tetragonal Ca2OIn3Ge4 (P-4m2); ML-DFT (r2SCAN); Young modulus: 37 GPa
hexagonal NiCo4Ho (P-6m2); ML-DFT (r2SCAN); Young modulus: 163 GPa
cubic Ti3Hf3B8O24 (I-43d); ML-DFT (r2SCAN); Young modulus: 191 GPa
orthorhombic MoW3Ta4 (Pmmm); ML-DFT (r2SCAN); Young modulus: 210 GPa
RbInSi4Sb2 (P1); ML-r2SCAN+rVV10; Young modulus: 61 GPa
tetragonal Rh3Ni4LiLa2 (I41md); ML-DFT (r2SCAN); Young modulus: 110 GPa
rhombohedral B6Se (R-3m); ML-r2SCAN+rVV10; Young modulus: 372 GPa
Ag2BeSnSe4 (I-4); ML-DFT (r2SCAN); Young modulus: 45 GPa
monoclinic Ag8Po2TeS (P21/c); ML-DFT (r2SCAN); Young modulus: 34 GPa
Fe3Pt2Au (P4/mmm); ML-DFT (r2SCAN); Young modulus: 206 GPa
orthorhombic Rh4Ni4Ca5Li5 (Pmm2); ML-DFT (r2SCAN); Young modulus: 67 GPa
Zn2Ti6O11N2 (C2/m); ML-DFT (r2SCAN); Young modulus: 171 GPa
monoclinic K3SeF (P21/m); ML-r2SCAN+rVV10; Young modulus: 26 GPa
triclinic Co2P3Cl10 (P-1); ML-r2SCAN+U+rVV10; Young modulus: 16 GPa
tetragonal Mo2TiB2 (P4/mbm); ML-DFT (r2SCAN); Young modulus: 500 GPa
hexagonal Ca3BO3P (P63/mmc); ML-DFT (r2SCAN); Young modulus: 120 GPa